Machine-learning estimates for real and hypothetical materials (not calculations)

[ML-r2SCAN] CoMg2Cu (space group R-3m): rms Fermi velocity = 4.87 ×10⁵ m/s
[ML-r2SCAN] Ti3Ru5B2 (space group P4/mbm, tetragonal): rms Fermi velocity = 3.04 ×10⁵ m/s
[ML-r2SCAN] Sr2ZnIn7 (space group P-4m2): rms Fermi velocity = 9.1 ×10⁵ m/s
[ML-r2SCAN] La3Pd2Ga (space group P4/mmm, tetragonal): rms Fermi velocity = 4.78 ×10⁵ m/s
[ML-r2SCAN] BaNiAgGa2 (space group P4/nmm, tetragonal): rms Fermi velocity = 4.97 ×10⁵ m/s
[ML-r2SCAN] Ni3Ga2As (space group Pnma, orthorhombic): rms Fermi velocity = 4.48 ×10⁵ m/s
[ML-r2SCAN] Ba5Sr7 (space group C2/m, monoclinic): rms Fermi velocity = 2.37 ×10⁵ m/s
[ML-r2SCAN] Mo2Ge9Zn (space group P4/mmm, tetragonal): rms Fermi velocity = 4.19 ×10⁵ m/s
[ML-r2SCAN] Sr2Ca6Ir (space group Fm-3m): rms Fermi velocity = 4.23 ×10⁵ m/s
[ML-r2SCAN] Pd2MnPb (space group Fm-3m): rms Fermi velocity = 8.2 ×10⁵ m/s
[ML-r2SCAN] La7Zr3Co8Cu2Rh4 (space group P-3m1): rms Fermi velocity = 2.56 ×10⁵ m/s
[ML-r2SCAN] BaSr3P8Pd4Rh4 (space group C2/m, monoclinic): rms Fermi velocity = 3.73 ×10⁵ m/s
[ML-r2SCAN] YHgAuNi (space group F-43m, cubic): rms Fermi velocity = 6.65 ×10⁵ m/s
[ML-r2SCAN] LaNiNB2C (space group I-4m2): rms Fermi velocity = 5.21 ×10⁵ m/s
[ML-r2SCAN] Hf2AlN (space group P63/mmc, hexagonal): rms Fermi velocity = 6.11 ×10⁵ m/s
[ML-r2SCAN] La2Zr2Ge2N (space group C2/m, monoclinic): rms Fermi velocity = 3.00 ×10⁵ m/s
[ML-r2SCAN] TaNbCo2 (space group P4/mmm, tetragonal): rms Fermi velocity = 4.60 ×10⁵ m/s
[ML-r2SCAN] La2Ru6AuB (space group C2/m, monoclinic): rms Fermi velocity = 2.54 ×10⁵ m/s
[ML-r2SCAN] CaRu2 (space group P63/mmc, hexagonal): rms Fermi velocity = 4.17 ×10⁵ m/s
[ML-r2SCAN] Sn2Ga9 (space group Pc, monoclinic): rms Fermi velocity = 7.69 ×10⁵ m/s
[ML-r2SCAN] Mg2ScO3 (space group Immm, orthorhombic): rms Fermi velocity = 6.03 ×10⁵ m/s
[ML-r2SCAN] Pr2ZnGe2 (space group P4/mbm, tetragonal): rms Fermi velocity = 4.27 ×10⁵ m/s
[ML-r2SCAN] BaCa2SrPd (space group P4/mmm, tetragonal): rms Fermi velocity = 4.28 ×10⁵ m/s
[ML-r2SCAN+rVV10] EuAgSi (space group P4/mbm, tetragonal): rms Fermi velocity = 2.39 ×10⁵ m/s